AgIn5Se8 [P-42m], Sr on Ag's site, in the growth that favours it most / ML-r2SCAN+rVV10 with HSE06 band edges (remark: further charges may be stable) / formation energy with Fermi level in mid gap: 0.98 eV
ScBiSr2O6 [P21/c], Eu_Sr defect / ML-r2SCAN with HSE06 band edges (remark: further charges may be stable) / transition level above valence band (+1/0): 2.65 eV
Cd2Sr3O5 [F-43m] / ML-HSE06 / electronic permittivity: 3.67
a-SiO2/(Sc,Gd)Ox/a-HfO2 (Sc:Gd = 75:25 in the interlayer) / ML-r²SCAN (remark: a learned potential made the glass; this method failed a lab check; the HfO2 is largely crystalline) / threshold shift: -0.209 V
BaB2Se6 [Cmce], C_Se defect / ML-r2SCAN with HSE06 band edges (remark: further charges may be stable) / transition level above valence band (0/-1): 1.41 eV
MgTiNi2Bi2 [I-42d] / ML-r²SCAN / mean electron effective mass: 1.07 m_e
iridium in aluminum at 600 K / ML-r²SCAN / free energy of segregation to grain boundaries: -0.63 eV
Au8InCd4Al4Sr3 [Cm] / ML-r²SCAN / plasma frequency: 4.36 eV
amorphous Ge43Sn31S26 / ML-r²SCAN (remark: a learned potential made the glass) / static dielectric constant: 29.8
Ni3Cr3Ta6Na2S18 [P1] / ML-HSE06 / predicted band gap: 0.84 eV
Mo31VO48 [R3] / ML-r2SCAN+U / shear modulus: 61 GPa
Rh2Ca3O6 [P4132] / ML-r²SCAN / hole mass: 5.9 m_e
Cu2FeGeO2 [Amm2] / ML-r²SCAN / formation energy: -0.67 eV/atom
Sn6GaIn8 [I-4] / ML-r²SCAN / plasma frequency: 4.21 eV
NiBaO2 [Cmcm], Cl_O defect / ML-HSE06 (remark: further charges may be stable) / transition level above valence band (+1/0): 1.17 eV
ZrCl2(0001) on a Fe2O3(10-11) substrate / ML-r2SCAN+rVV10 with HSE06 band edges / valence offset (film less substrate): 2.39 eV
V3NbSr3Na4O15 [I4/mmm] / ML-r²SCAN / electronic permittivity by r2SCAN: 3.41
AuGe3 [Cmmm] / ML-r²SCAN / formation energy: 0.19 eV/atom
CuTa2Na2BaO9 [C2/m] / ML-r2SCAN+U / static dielectric constant: 54.2
monolayer WSi2N4 on ZrSiS / ML-r2SCAN+rVV10 with HSE06 band edges (remark: this method failed a lab check) / electron barrier: 1.91 eV
TiBa3S5 [I4/mcm], F_S defect / ML-r2SCAN+rVV10 with HSE06 band edges (remark: further charges may be stable) / transition level above valence band (+1/0): 2.09 eV
CaZn2Si2PdPt9 [C2/m] / ML-PBEsol / bulk modulus: 194 GPa
Li(110)/body-centered cubic W(110) interface / ML-r2SCAN+rVV10 (remark: this method failed a lab check) / work of separation: 2.36 J/m²
La4Ca3SrP4O4 [R3m] / ML-r2SCAN and r2SCAN+rVV10 / static dielectric constant: 26.6